Within ML-r²SCAN+rVV10, KAgTeBr6 (P312) is found to have a m_h* of 7.9 m0.